Values estimated by a neural network (not calculations).

compound & space group & case & method & defect formation enthalpy ΔHf [eV] \\
\hline
P3 V2 W1 & Pmc2₁, No. 26 & Va_V×, under vanadium-rich conditions & ML-r2SCAN & 3.0 \\
La6 O13 & C2/m, No. 12 & v_O×, under oxygen-rich conditions & ML-r2SCAN & 0.2 \\
rock salt YO & - & v_Y×, under yttrium-rich conditions & ML-r2SCAN & 0.8 \\
Mg1 Se2 Y1 & R3m, No. 160 & v_Y×, under yttrium-rich conditions & ML-r2SCAN & 0.7 \\
AgBiTe2 & R-3m & neutral Ag vacancy, Ag-rich & ML-r2SCAN+rVV10 & 0.1 \\
Cu1 Zr2 & P6₃/mmc, No. 194 & v_Cu×, under copper-rich conditions & ML-r2SCAN & 1.2 \\
Sr2Ca2Ga3Sn3Ge2 & P2 & neutral Ga vacancy, Ga-rich & ML-r2SCAN+rVV10 & 0.6 \\
ordered SiTe₀.₂₅S₀.₇₅ & P1̄, No. 2 & v_Si×, under silicon-rich conditions & ML-r2SCAN+rVV10 & 0.2 \\
Al4 Nd3 Sr11 & Fm3̄m, No. 225 & v_Al×, under aluminum-rich conditions & ML-r2SCAN & 1.4 \\
Ge2 O7 Sc2 & C2/m, No. 12 & v_O×, under oxygen-rich conditions & ML-HSE06 & 3.3 \\
Ga1 Hf1 O1 Ti1 & Cmcm, No. 63 & v_Ga×, under gallium-rich conditions & ML-r2SCAN & 2.4 \\
B1 Be3 Li1 O5 & Pmn2₁, No. 31 & v_B×, under boron-rich conditions & ML-r2SCAN+U & 10.4 \\
B2 Pt2 Ru11 Sc1 Y2 & P4/mbm, No. 127 & v_Y×, under yttrium-rich conditions & ML-r2SCAN & 4.8 \\
columbite MgNb₂O₆ & - & v_O×, under oxygen-rich conditions & ML-r2SCAN & 5.9 \\
Ag1 Sc1 Se4 Zn2 & I4̄2m, No. 121 & v_Sc×, under scandium-rich conditions & ML-r2SCAN & 6.4 \\
Be2 Rh2 Zn1 & P4/mbm, No. 127 & v_Be×, under beryllium-rich conditions & ML-r2SCAN & 1.6 \\
Bi1 O11 Pb2 U3 & Pn3̄, No. 201 & v_O×, under oxygen-rich conditions & ML-r2SCAN & 3.9 \\
As6 Mg1 S8 Sr1 & P1, No. 1 & v_S×, under sulfur-rich conditions & ML-r2SCAN & 1.0 \\
ordered K₀.₄Na₀.₄Li₀.₂InO₂ & R3̄m, No. 166 & v_Li×, under lithium-rich conditions & ML-r2SCAN & 4.8 \\
Al1 Ge4 Rh6 & R3̄m, No. 166 & v_Ge×, under germanium-rich conditions & ML-r2SCAN & 1.3 \\
Cs1 Nb1 O6 W1 & Imma, No. 74 & v_O×, under oxygen-rich conditions & ML-HSE06 & 4.8 \\
Ac1 O3 Rh1 & Pnma, No. 62 & v_O×, under oxygen-rich conditions & ML-r2SCAN & 3.7 \\
Ni9 Pd2 Sb1 & P4/mmm, No. 123 & v_Pd×, under palladium-rich conditions & ML-r2SCAN & 1.3 \\
Ge1 Ni2 Te5 & P3̄m1, No. 164 & v_Ge×, under germanium-rich conditions & ML-r2SCAN+rVV10 & 0.7 \\
ZnHf4N3 & P63/mmc & neutral N vacancy, N-rich & ML-r2SCAN & 3.6 \\
Hf2GeC & P63/mmc & neutral Ge vacancy, Ge-rich & ML-r2SCAN & 2.1 \\
B1 O6 Pd1 Ta1 & P2₁/c, No. 14 & v_Ta×, under tantalum-rich conditions & ML-r2SCAN & 14.6 \\
As3 S6 Y1 & P2₁/m, No. 11 & v_S×, under sulfur-rich conditions & ML-r2SCAN+rVV10 & 1.0 \\
Au1 O6 Y3 & Cm, No. 8 & v_O×, under oxygen-rich conditions & ML-r2SCAN & 2.4 \\
Ba3Ge2B6O16 & P-1 & neutral O vacancy, O-rich & ML-r2SCAN & 3.8 \\
Hf1 La1 O6 Sb1 & R3̄m, No. 166 & v_O×, under oxygen-rich conditions & ML-r2SCAN+rVV10 & 4.1 \\
Cu1 S4 V1 Zr1 & Pmma, No. 51 & Va_Cu×, under copper-rich conditions & ML-r2SCAN & 0.8 \\